About these data: all values are estimated by a machine-learned model of the named method and are neither calculated nor measured. Some random noise has been added.

For a complex of one vacancy and one N on adjoining lattice sites in Ge with interstitial Al attached, the attachment energy (one extra neutral interstitial joining a neutral cluster, positive if bound) expected from ML-HSE06 hybrid DFT is 5.80 eV.
The ML-HSE06 hybrid DFT data give the stepwise interstitial binding energy for a vacancy with two C on neighbouring lattice sites in Ge (germanium) with an interstitial Ta atom attached (remark: all defects neutral) as 5.50 eV.
The ML-HSE06 hybrid DFT value of the complex binding energy (neutral defects, > 0 is attractive) for Sn_Si-Cu_i in zinc blende Si0.5Ge0.5 (chemically ordered alloy) is 0.3 eV.
Based on ML-HSE06 hybrid DFT, the sequential binding energy (energy with which the preformed neutral cluster holds one further neutral interstitial) for the vacancy-centred Te2V cluster in Ge (germanium) after capturing the Fe_i defect is estimated at 2.9 eV.
For the binding energy (positive if they attract) (between neutral defects) of a vacancy of Ge next to W on Ge's site in diamond-cubic Ge (Fd-3m), ML-HSE06 hybrid DFT yields about 1.7 eV.
Turning to interstitial Fe next to interstitial S in diamond-cubic Ge (Fd-3m), the ML-HSE06 hybrid DFT binding energy of the complex (neutral defects, energy cost of separating the pair) amounts to 1.1 eV.
For one Cr atom in an interstitial position trapped by a cluster of four Te substituted next to a vacancy in diamond-cubic germanium, ML-HSE06 hybrid DFT gives the trapping energy (energy released when the neutral cluster binds one more neutral interstitial) as 0.9 eV.
The entry for Br on Ge's site next to Re on Si's site in zinc-blende SiGe (F-43m, an ordered alloy) records the ML-HSE06 hybrid DFT Eb for neutral pair from neutral constituents (energy released on pairing) as about 1.9 eV.
Modelling the (Li(i) + Be(Ge)) complex in diamond-cubic Ge (Fd-3m) with ML-HSE06 hybrid DFT, one finds that the binding energy (positive if they attract) (between neutral defects) is about 1.4 eV.
According to ML-HSE06 hybrid DFT, the trap binding energy (last interstitial only, all species neutral, positive if trapped) for a single Ag interstitial bound to the vacancy-dopant cluster B3V in diamond cubic Si (Fd-3m) equals about 4.2 eV.
This section concerns a vacancy whose nearest neighbours include two Sn and one C in germanium, whose total neutral-cluster binding energy in ML-HSE06 hybrid DFT is about 1.07 eV.
The value we adopt for the ML-HSE06 hybrid DFT total vacancy-dopant binding energy of a cluster of three Al and one S substituted next to a vacancy in diamond cubic silicon (Fd-3m) (remark: all defects neutral) is 6.1 eV.
The value we adopt for the ML-HSE06 hybrid DFT Eb (neutral pair from neutral constituents, positive = bound) of Sc on Si's site next to vanadium on Si's site in diamond cubic Si (Fd-3m) is 3.3 eV.
Entry for a vacancy of Si next to Pt on Si's site in zinc-blende SiGe (F-43m, an ordered alloy): ML-HSE06 hybrid DFT binding energy (positive if they attract) (between neutral defects) = 2.6 eV.
For a defect pair of a N interstitial and a Cu interstitial in diamond cubic Si, we find the ML-HSE06 hybrid DFT binding energy (positive means attraction) for neutral pair from neutral constituents to be 1.8 eV.
